{"compound": "Ce3Ni6Ga5", "space_group": "No. 71", "method": "ML-r²SCAN", "√⟨v_F²⟩ [×10⁵ m/s]": 1.87}
{"compound": "Ba9Mg3Zn12In4Ag12", "space_group": "No. 38", "method": "ML-r²SCAN", "√⟨v_F²⟩ [×10⁵ m/s]": 3.88}
{"compound": "La8Mg2Zn2Bi2Pt9", "space_group": "I41/a", "method": "ML-r²SCAN", "√⟨v_F²⟩ [×10⁵ m/s]": 3.25}
{"compound": "GaAgIn5", "space_group": "No. 123", "method": "ML-r²SCAN", "√⟨v_F²⟩ [×10⁵ m/s]": 12.3}
{"compound": "Ca5Ac3La3GeSe10", "space_group": "No. 19", "method": "ML-r2SCAN+rVV10", "√⟨v_F²⟩ [×10⁵ m/s]": 4.99}
{"compound": "Sc2MgAs", "space_group": "No. 38", "method": "ML-r2SCAN+rVV10", "√⟨v_F²⟩ [×10⁵ m/s]": 3.23}
{"compound": "ScZr2Bi", "space_group": "No. 82", "method": "ML-r²SCAN", "√⟨v_F²⟩ [×10⁵ m/s]": 1.57}
{"compound": "Mg4Te3Au", "space_group": "No. 25", "method": "ML-r²SCAN", "√⟨v_F²⟩ [×10⁵ m/s]": 6.34}
{"compound": "ordered Sr0.5Ca0.5Au5", "space_group": "No. 47", "method": "ML-r²SCAN", "√⟨v_F²⟩ [×10⁵ m/s]": 9.1}
{"compound": "Sc2RhIn3", "space_group": "No. 69", "method": "ML-r²SCAN", "√⟨v_F²⟩ [×10⁵ m/s]": 4.52}
{"compound": "BaTi2Al", "space_group": "Fm-3m", "method": "ML-r²SCAN", "√⟨v_F²⟩ [×10⁵ m/s]": 2.88}
{"compound": "Ba5Cd2Sb5F", "space_group": "Cmcm", "method": "ML-r2SCAN+rVV10", "√⟨v_F²⟩ [×10⁵ m/s]": 2.66}
{"compound": "Zr4NiPt", "space_group": "No. 97", "method": "ML-r²SCAN", "√⟨v_F²⟩ [×10⁵ m/s]": 2.31}
{"compound": "CuAgZn2", "space_group": "Cmcm", "method": "ML-r²SCAN", "√⟨v_F²⟩ [×10⁵ m/s]": 12.4}
{"compound": "Mg2IrAl2", "space_group": "No. 129", "method": "ML-r²SCAN", "√⟨v_F²⟩ [×10⁵ m/s]": 7.43}
{"compound": "Ac2SiPd", "space_group": "No. 38", "method": "ML-r²SCAN", "√⟨v_F²⟩ [×10⁵ m/s]": 3.61}
{"compound": "Ba6ScAl4Co2Ir3", "space_group": "No. 82", "method": "ML-r²SCAN", "√⟨v_F²⟩ [×10⁵ m/s]": 2.22}
{"compound": "AlNb3Rh2", "space_group": "No. 42", "method": "ML-r²SCAN", "√⟨v_F²⟩ [×10⁵ m/s]": 3.35}
{"compound": "AlMgPdPt", "space_group": "No. 216", "method": "ML-r²SCAN", "√⟨v_F²⟩ [×10⁵ m/s]": 9.8}
{"compound": "Tb3TaCoB3Rh10", "space_group": "No. 139", "method": "ML-r²SCAN", "√⟨v_F²⟩ [×10⁵ m/s]": 4.29}
{"compound": "W2Zn5BiB2", "space_group": "P4/mbm", "method": "ML-r²SCAN", "√⟨v_F²⟩ [×10⁵ m/s]": 5.83}
{"compound": "Sr2Co2Si2N", "space_group": "C2/m", "method": "ML-r²SCAN", "√⟨v_F²⟩ [×10⁵ m/s]": 3.21}
{"compound": "Sr2BaPd4Sb3", "space_group": "P-4m2", "method": "ML-r²SCAN", "√⟨v_F²⟩ [×10⁵ m/s]": 4.62}
{"compound": "Sc8H3N", "space_group": "No. 166", "method": "ML-r²SCAN", "√⟨v_F²⟩ [×10⁵ m/s]": 2.09}
{"compound": "Ta2MnRu5B2", "space_group": "No. 12", "method": "ML-r²SCAN", "√⟨v_F²⟩ [×10⁵ m/s]": 2.99}
{"compound": "AcAl16Co2Cu6", "space_group": "No. 8", "method": "ML-r²SCAN", "√⟨v_F²⟩ [×10⁵ m/s]": 5.87}
{"compound": "Ru6BBi2", "space_group": "No. 12", "method": "ML-r²SCAN", "√⟨v_F²⟩ [×10⁵ m/s]": 2.80}
{"compound": "SrRhIrSn2", "space_group": "No. 129", "method": "ML-r²SCAN", "√⟨v_F²⟩ [×10⁵ m/s]": 4.85}
{"compound": "Li5Y4Zn7CuRh3", "space_group": "No. 166", "method": "ML-r²SCAN", "√⟨v_F²⟩ [×10⁵ m/s]": 4.52}
{"compound": "NaLaTe2O2", "space_group": "No. 14", "method": "ML-r2SCAN+U", "√⟨v_F²⟩ [×10⁵ m/s]": 8.6}
{"compound": "Sc3Rh9Sn3Si2", "space_group": "No. 189", "method": "ML-r²SCAN", "√⟨v_F²⟩ [×10⁵ m/s]": 4.50}
{"compound": "Ti2MnP", "space_group": "No. 225", "method": "ML-r²SCAN", "√⟨v_F²⟩ [×10⁵ m/s]": 3.01}